Output of a DFT surrogate for materials that may not exist.

We ran ML-r2SCAN with HSE06 band edges on Nb3In deposited on GaN (10-10) (remark: this method failed a lab check) and found that its electron barrier is 0.9 eV.

We ran ML-r2SCAN with HSE06 band edges on LaGe on α-Ga2O3(0001) (remark: this method failed a lab check) and found that its electron barrier is 0.1 eV.

We ran ML-r2SCAN with HSE06 band edges on RhIn deposited on GaN (10-10) (remark: this method failed a lab check) and found that its electron barrier is 1.4 eV.

We ran ML-r2SCAN with HSE06 band edges on YB2 deposited on H-terminated diamond (001) (remark: this method failed a lab check) and found that its electron barrier is 4.0 eV.

We ran ML-r2SCAN with HSE06 band edges on V3Ge on InP(110) (remark: this method failed a lab check) and found that its electron barrier is 0.3 eV.

We ran ML-r2SCAN with HSE06 band edges on ErH2 deposited on GaSb (110) (remark: this method failed a lab check; 4f levels left out) and found that its electron barrier is 0.2 eV.

When PdIn deposited on AlGaN2 (10-10) is calculated with ML-r2SCAN with HSE06 band edges (remark: this method failed a lab check), the electron barrier is 2.3 eV.

When IrGa deposited on 3C-SiC (110) is calculated with ML-r2SCAN with HSE06 band edges (remark: this method failed a lab check), the electron barrier is 0.7 eV.